Machine-learning estimates, not calculations

According to ML-predicted r²SCAN+rVV10, Mg2GeO4(110) [Fd-3m] covered by Bi2Al4O9(100) [Pbam] has an interfacial work of separation of 1.57 J/m2.
At the ML-predicted r²SCAN+rVV10 level, YCu5(10-10) [P6/mmm] covered by TaN(100) [Fm-3m] shows an interfacial work of separation of 2.49 J/m2.
At the ML-predicted r²SCAN+rVV10 level, Zr5Te4(100) [I4/m] covered by HoTl(100) [Pm-3m] shows an interfacial work of separation of 1.64 J/m2.
At the ML-predicted r²SCAN+rVV10 level, ZnSiO3(100) [C2/c] covered by IrO2(101) [P42/mnm] (remark: this method failed a lab check: work of separation) shows an interfacial work of separation of 1.45 J/m2.